Rough figures, taken from calculations and perturbed at random.

The approximate hybrid DFT (HSE06) number for the binding energy (positive if they attract) (between neutral defects) of a defect pair of a substitutional carbon impurity at the silicon site and interstitial potassium (C_Si–K_i) in α-quartz silica (P3221) is about 2.6 eV.
For the binding energy (positive if they attract) (between neutral defects) for a defect pair of a substitutional gallium impurity at the indium site and a substitutional silicon impurity at the indium site (Ga_In–Si_In) in bixbyite indium(III) oxide, the approximate hybrid DFT (HSE06) value is about 0.5 eV.
Entry for a defect pair of a substitutional selenium impurity at the arsenic site and a substitutional silicon impurity at the arsenic site (Se_As–Si_As) in gallium arsenide: approximate hybrid DFT (HSE06) binding energy (positive if they attract) (between neutral defects) = 1.34 eV.
For reference, the approximate hybrid DFT (HSE06) binding energy (positive if they attract) (between neutral defects) for an oxygen divacancy (Va_O–Va_O) in zinc oxide is about 0.2 eV.
The binding energy (positive if they attract) (between neutral defects) obtained with approximate hybrid DFT (HSE06) for a defect pair of a substitutional zirconium impurity at the hafnium site and a vacant oxygen site (Zr_Hf–Va_O) in monoclinic hafnia is -0.3 eV.
For Be on B's site next to C on B's site in h-BN (P63/mmc), the approximate hybrid DFT (HSE06) binding energy (positive if they attract) (between neutral defects) is about 4.1 eV.
